# Approximate values from a learned model for possibly hypothetical materials (not first-principles results)

Formula & Functional & Unrelaxed work of separation [J/m²] \\
\hline
monolayer antimonene in contact with TaC (100) & ML-r2SCAN+rVV10 & 0.86 \\